Estimated by a model fitted to DFT

1. WC(10-10) [P-6m2] with a Fe3O4(100) [Fd-3m] overlayer: surrogate r2SCAN+rVV10 work of separation 3.1 J m⁻²
2. Zr(0001) [P63/mmc] with an Y5Si3(10-10) [P63/mcm] overlayer: surrogate r2SCAN+rVV10 work of separation 3 J m⁻²
3. Fm-3m Rh2P(100) on Fd-3m HfMo2(111): surrogate r2SCAN+rVV10 work of separation 5.9 J m⁻²
4. orthorhombic perovskite-structured SrSnO3(001) covered by V(110): surrogate r2SCAN+rVV10 (remark: this method failed a lab check: a work of adhesion's change between two substrates) work of separation 4.5 J m⁻²
5. Pd3Sn(111) [Pm-3m] with a LiTl(110) [Pm-3m] overlayer: surrogate r2SCAN+rVV10 work of separation 2 J m⁻²
6. CaMg2Bi2(0001) [P-3m1] with a ScRh3(111) [Pm-3m] overlayer: surrogate r2SCAN+rVV10 (remark: this method failed a lab check: work of separation) work of separation 2 J m⁻²
7. LaCuO2(01-12) [R-3m] with a BaWO4(001) [I41/a] overlayer: surrogate r2SCAN+rVV10 work of separation 0.7 J m⁻²
8. SmRh(100) [Pm-3m] with a Nb3B2(111) [P4/mbm] overlayer: surrogate r2SCAN+rVV10 work of separation 4.7 J m⁻²
9. BiGaO3(100) [Pcca] with a RbAlF4(001) [P4/mbm] overlayer: surrogate r2SCAN+rVV10 work of separation 0.4 J m⁻²
10. Pt3Sn(111) on MgO(110) (rock salt structure): surrogate r2SCAN+rVV10 (remark: this method failed a lab check: a work of adhesion's change between two substrates) work of separation 1.8 J m⁻²
11. P63/mmc Dy(0001) on I-4 Zr3Te(101): surrogate r2SCAN+rVV10 work of separation 2.2 J m⁻²
12. YSi2(11-20) [P6/mmm] with an YGe(001) [Cmcm] overlayer: surrogate r2SCAN+rVV10 work of separation 1.5 J m⁻²
13. Fm-3m Rh(100) on Pm-3m YZn(111): surrogate r2SCAN+rVV10 work of separation 4.4 J m⁻²
14. PtP2(110) [Pa-3] with a Co2MnSi(110) [Fm-3m] overlayer: surrogate r2SCAN+rVV10 (remark: this method failed a lab check: work of separation) work of separation 3.1 J m⁻²
15. Cs(100) [Im-3m] with a TiTc(100) [Pm-3m] overlayer: surrogate r2SCAN+rVV10 work of separation 1 J m⁻²
16. AlSb(110) [F-43m] with a Zn(0001) [P63/mmc] overlayer: surrogate r2SCAN+rVV10 (remark: this method failed a lab check: work of separation) work of separation 0.8 J m⁻²